Ca3Ga2N2 [P21/m], neutral N vacancy, N-rich by ML-DFT-r2SCAN -> formation energy 2.07 eV
Hg2TiO4 [Fddd], La on the Hg site by ML-DFT-HSE06 (remark: further charges may be stable) -> donor level (0/+1) above E_v 2.72 eV